Surrogate-model predictions

cubic InP (111)B with a tetragonal Ta2Ni (110) overlayer; ML-estimated r²SCAN+rVV10 (remark: this method failed a lab check: work of separation); work of separation W_sep 3.7 J/m2